Values estimated by a neural network for possibly hypothetical materials (not simulated directly)

crystal	symmetry	case	theory	surface energy per unit area [J/m2]
triclinic As<sub>4</sub>O<sub>7</sub>S	#2	(01-2) surface	ML-r2SCAN+rVV10	0.19
monoclinic Na<sub>2</sub>ZnSnS<sub>4</sub>	#7	(100) surface	ML-r2SCAN+rVV10	0.42
orthorhombic CaMnHfO<sub>4</sub>	#74	(101) surface	ML-r2SCAN+U	1.01
orthorhombic Cu<sub>4</sub>Bi<sub>2</sub>O	#63	(131) surface	ML-r2SCAN+rVV10	0.64
trigonal IrRu<sub>2</sub>Sb	#165	(01-12) surface	ML-r²SCAN	1.37
triclinic Ga<sub>5</sub>Co<sub>12</sub>Mo<sub>35</sub>Ir<sub>8</sub>	#2	(110) surface	ML-r²SCAN	2.80
triclinic GeSb<sub>4</sub>SiO<sub>7</sub>(GaO<sub>3</sub>)<sub>2</sub>	#1	(1-10) surface	ML-r²SCAN	0.60
orthorhombic SrTi<sub>2</sub>O<sub>5</sub>	#55	(010) surface	ML-r2SCAN+rVV10	1.27
orthorhombic Gd<sub>3</sub>GaO<sub>6</sub>	#36	(110) surface	ML-r²SCAN	1.06
orthorhombic ordered Mg<sub>0.6</sub>Hg<sub>0.4</sub>Se	#44	(011) surface	ML-r²SCAN	0.39
cubic Sc<sub>12</sub>Fe<sub>6</sub>Bi	#204	(111) surface	ML-r2SCAN+D4	1.42
orthorhombic La<sub>3</sub>Pt<sub>2</sub>Zr<sub>2</sub>	#57	(001) surface	ML-r²SCAN	1.07